RuS2Tb (Amm2) | ML-r2SCAN meta-GGA | spectral reflectance R(λ) at 633 nm: 42.9 %
Ru3TiZr2 (P4/mmm) | ML-r2SCAN meta-GGA | electronic DOS at the Fermi energy: 0.243 per eV per atom
Co3O14P4Pb (P21/c), at 300 kelvin | ML-r²SCAN+U | phonon thermal conductivity κph in grains of size 100 nm: 1.53 W/(m·K)
LaS5Sc4 (C2/m) | ML-r2SCAN meta-GGA | interband ε2 at 2 eV: 2.13